However they are worded, all statements below give machine-learned estimates of the named method's results, not calculations or measurements. Some random noise has been added.

The ML-HSE06 prediction for the defect binding energy (pair and separate parts all uncharged, positive means bound) of the Fe_i defect and interstitial Hf side by side in Ge is 2.0 eV.
The ML-r2SCAN+rVV10 result for the interfacial work of separation (both surfaces relaxed, impurity retained by the one that binds it more strongly) of the Pt3Sn(111)/litharge-type PbO(001) stack with H at a dose of 1.0e15 cm^-2 between the layers (remark: this method failed a lab check: a work of adhesion's change between two substrates) is 0.4 J/m².
The pair binding strength (energy by which the neutral pair lies below its separate neutral constituents) for Li on a host lattice site as a nearest neighbour of Zr at an interstitial site in germanium, according to ML-HSE06, is 2.2 eV.
Q: What is the ML-HSE06 pair stabilization energy (energy saved by combining two neutral defects into a neutral complex) for silicon with Hf substituting for Si sitting right next to F occupying one Si site? A: 2.94 eV.
For cubic BN containing Na substituting for B and an extra O atom between lattice sites as nearest neighbours, the pair binding energy (neutral charge states, negative if unbound) at the ML-HSE06 level of theory is 2.13 eV.
If you need the defect-defect binding energy for the Co interstitial immediately neighbouring substitutional In on the Si site in SiGe, ordered as zinc blende (the real alloy is random) (remark: all defects neutral), ML-HSE06 gives 1.2 eV.
Checked the ML-r2SCAN segregation energy per atom (most stable interface position minus a position inside the semiconductor) for a single S atom replacing Si at the interface that Si(001) forms with ZrGe (remark: an idealized interface) and got -2.70 eV.
Checked the ML-HSE06 binding energy (drop in energy from two distant neutral defects to one neutral pair) for the 1NN complex of substitutional Sb on the Mo site with Nb at a site normally held by Te in monolayer MoTe2 and got 1.65 eV.
The short answer is that the ML-r2SCAN solute segregation energy (energy with the dopant at its preferred interface site less that with it in the semiconductor) for C occupying one Ge site at the buried interface of Ir2Si-covered Ge(110) (remark: an idealized interface) is about -0.84 eV.
We report the ML-r2SCAN segregation energy (final minus initial energy as the dopant leaves the semiconductor interior for the best interface site) for B occupying one Si site where PtGe meets Si(111) (remark: an idealized interface) as -1.1 eV.
ML-HSE06 puts the neutral-state binding energy for the nearest-neighbour configuration of one Li atom in place of a host Ge atom and one La atom in place of a host Si atom in SiGe, ordered as zinc blende (the real alloy is random) at about 3.7 eV.
The table lists the ML-HSE06 pairwise binding energy for the Si-on-O substitution immediately neighbouring the Ni_i defect in bixbyite Sc2O3 (remark: all defects neutral) as 4.9 eV.
Going by ML-r2SCAN, the interface segregation energy (lowest-energy interface site minus semiconductor bulk site) for one Ge atom in place of a host Si atom at the interface between Pt2Ga3 and Si(111) (remark: an idealized interface) should be -0.01 eV.
The short answer is that the ML-r2SCAN dopant segregation energy for a substitutional Bi atom at the junction of CrGe (FeSi type) and Si(111) (remark: an idealized interface) is about -1.46 eV.
Entry for the TiN(001)/Mo-ended Mo3Si(110) (A15 structure) boundary decorated with Ti at a coverage of 0.54 ML (remark: not checked against measurements): ML-r2SCAN work of separation (relaxed, with the impurity staying on whichever surface gives the lower energy) = 2.04 J/m2.
